Predictions of a model fitted to DFT for known or invented materials (not first-principles results)

a-Ta-B-Hf-O (cation ratio Ta:B:Hf = 49:38:13); ML-r2SCAN meta-GGA (remark: a learned potential made the glass); static dielectric constant ε_0: 12.1
Y3Cu2Ga (space group P4/mmm), (100) surface; ML-r2SCAN meta-GGA; workfunction: 3.74 eV
Si0.78125Ge0.21875/Si on Hg0.375Cd0.625S(001); ML-HSE06+SOC (remark: this method failed a lab check); VBM of Si0.78125Ge0.21875 relative to Si: 0.10 eV
Ru3ZrSc2 (space group P4/mmm), (101) surface plane; ML-r2SCAN meta-GGA; E_ads(F) from r2SCAN: -2.40 eV